# Properties predicted by machine learning (not calculations)

| Compound | Theory | Remark | Result |
|---|---|---|---|
| Si/Si0.875Ge0.03125Sn0.09375 on Au(110) | ML-HSE06 + spin-orbit coupling | this method failed a lab check | CBO (Si₀.₈₇₅Ge₀.₀₃₁₂₅Sn₀.₀₉₃₇₅ − Si) 0.20 eV |
| AlAs₁₋ₓPₓ (x = 0.625)/Al₀.₉₃₇₅Ga₀.₀₆₂₅As₀.₆₈₇₅P₀.₃₁₂₅ heterostructure, (001) orientation, at the in-plane lattice constant of InP | ML-HSE06 + spin-orbit coupling | this method failed a lab check | CBO (Al₀.₉₃₇₅Ga₀.₀₆₂₅As₀.₆₈₇₅P₀.₃₁₂₅ − AlAs₀.₃₇₅P₀.₆₂₅) 0.14 eV |